Estimates, from a fitted model

# ML-estimated volume per atom [Å³ per atom]; ML-estimated compression modulus [GPa]
Gd₀.₇Ta₀.₃ [Im3̄m]: 28.0 53
GdSnAu2: 21.2 97
TeH6C2Br2 [C2/c]: 15.45 9.8
CdSn: 24.7 45.8
Ba₂HoTaO₆: 15.05 156
RbVWO6: 15.37 61
LuPd₂Si [Fm3̄m]: 16.48 143
BiH₁₈V₃I₃O₁₈F₉: 11.42 22.1
CdSGeH4O: 14.06 19.1
Sm₄GaAsS₉: 22.1 64
HSbI₄O₁₂: 14.65 29.8
HgH₂O₄S₆N₄: 16.05 14.1
Te₂H₂O₃Cl₄ [Fdd2]: 19.37 16.4
LiNb₄Rb₃P₂O₁₇: 14.57 75
YTeO3F: 15.18 54
InH₁₂S₄N: 13.08 11.3